Surrogate-model predictions

## R-3m B13C2(01-12) on P6/mmm HfB2(11-20)
ML-predicted r²SCAN+rVV10 results
work of separation: 4.74 J/m²

## cubic BaSnO3 (110) grown on trigonal SrMg2Sb2 (0001)
ML-predicted r²SCAN+rVV10 results
work of separation: 1.17 J/m²

## cubic CaF2 (111) grown on cubic Si (100)
ML-predicted r²SCAN+rVV10 results
work of separation: 0.58 J/m²

## P4/mmm TiAl(101) on P63/mmc Ho(10-10)
ML-predicted r²SCAN+rVV10 results
work of separation: 2.82 J/m²

## marcasite-type CuSe2 (001) grown on hexagonal AlB2 (10-12)
ML-predicted r²SCAN+rVV10 results
work of separation: 2.16 J/m²

## trigonal Ni2In3 (10-10) grown on orthorhombic RuAs2 (010)
ML-predicted r²SCAN+rVV10 results
remark: this method failed a lab check: work of separation
work of separation: 2.23 J/m²

## hexagonal NbAu2 (11-20) grown on tetragonal Ag2BaGeS4 (100)
ML-predicted r²SCAN+rVV10 results
remark: this method failed a lab check: work of separation
work of separation: 1.66 J/m²

## Y (0001)/rutile-type GeO2 (110)
ML-predicted r²SCAN+rVV10 results
remark: this method failed a lab check: a work of adhesion's change between two substrates
work of separation: 4.61 J/m²

## trigonal La2O3 (0001) grown on tetragonal PbClF (001)
ML-predicted r²SCAN+rVV10 results
work of separation: 0.43 J/m²

## tetragonal Ta5Si3 (110) grown on cubic InAs (110)
ML-predicted r²SCAN+rVV10 results
remark: this method failed a lab check: work of separation
work of separation: 2.39 J/m²

## α-Ga (001) grown on hexagonal Ru (0001)
ML-predicted r²SCAN+rVV10 results
work of separation: 3.55 J/m²

## Im-3m Ta(100) on F-43m BP(100)
ML-predicted r²SCAN+rVV10 results
remark: this method failed a lab check: work of separation
work of separation: 5.46 J/m²

## monoclinic TiS3 (001) grown on cubic AlSb (110)
ML-predicted r²SCAN+rVV10 results
work of separation: 0.39 J/m²

## β-WP2 (021) grown on orthorhombic TiSi (210)
ML-predicted r²SCAN+rVV10 results
work of separation: 1.98 J/m²

## Tl (0001)/YTaO4 (−111)
ML-predicted r²SCAN+rVV10 results
remark: this method failed a lab check: a work of adhesion's change between two substrates
work of separation: 0.44 J/m²

## cubic LaNi2 (110) grown on monoclinic SrAl4O7 (001)
ML-predicted r²SCAN+rVV10 results
remark: this method failed a lab check: work of separation
work of separation: 1.8 J/m²

## body-centered tetragonal In (001) grown on orthorhombic Cu2SnTe3 (010)
ML-predicted r²SCAN+rVV10 results
work of separation: 0.66 J/m²

## tetragonal Hf5Te4 (110) grown on rhombohedral NdAlO3 (01-12)
ML-predicted r²SCAN+rVV10 results
remark: this method failed a lab check: work of separation
work of separation: 1.05 J/m²

## tetragonal CuAl2 (110) grown on cubic KCl (110)
ML-predicted r²SCAN+rVV10 results
remark: this method failed a lab check: work of separation
work of separation: 0.36 J/m²

## α-Ta (111) grown on cubic Rb2O (111)
ML-predicted r²SCAN+rVV10 results
remark: this method failed a lab check: work of separation
work of separation: 2.08 J/m²

## tetragonal ZrSiS (001) grown on SiO2 (001) (I-42d)
ML-predicted r²SCAN+rVV10 results
remark: this method failed a lab check: work of separation
work of separation: 1.23 J/m²

## rhombohedral RbHoS2 (11-20) grown on cubic Si (100)
ML-predicted r²SCAN+rVV10 results
work of separation: 1.1 J/m²

## P4/mmm MnGa(001) on P63mc GaN(10-10)
ML-predicted r²SCAN+rVV10 results
remark: this method failed a lab check: work of separation
work of separation: 2.55 J/m²

## CsCl-type NdCd (110) grown on hexagonal Hf5Ge3 (10-10)
ML-predicted r²SCAN+rVV10 results
work of separation: 2.82 J/m²

## CsCl-type LiTl (110) grown on rhombohedral Al2O3 (0001)
ML-predicted r²SCAN+rVV10 results
remark: this method failed a lab check: work of separation
work of separation: 1.59 J/m²

## cubic TbHg (111) grown on cubic MgPd (100)
ML-predicted r²SCAN+rVV10 results
work of separation: 2.75 J/m²

## fcc Au (100) grown on anti-ThCr2Si2-type La2BiO2 (101)
ML-predicted r²SCAN+rVV10 results
work of separation: 1.53 J/m²

## tetragonal MoSi2 (110) grown on ε-GaSe (0001)
ML-predicted r²SCAN+rVV10 results
remark: this method failed a lab check: work of separation
work of separation: 0.53 J/m²

## orthorhombic MoP2 (010) grown on TiSi2-type RuAl2 (101)
ML-predicted r²SCAN+rVV10 results
remark: this method failed a lab check: work of separation
work of separation: 2.17 J/m²

## tetragonal BaNb7O9 (001) grown on L12 VRh3 (100)
ML-predicted r²SCAN+rVV10 results
work of separation: 2.07 J/m²

## I4/mmm MoSi2(101) on P63/mmc Cr2AlC(0001)
ML-predicted r²SCAN+rVV10 results
work of separation: 4.6 J/m²

## β-Mo2N (001) grown on cubic RbF (100)
ML-predicted r²SCAN+rVV10 results
remark: this method failed a lab check: work of separation
work of separation: 0.6 J/m²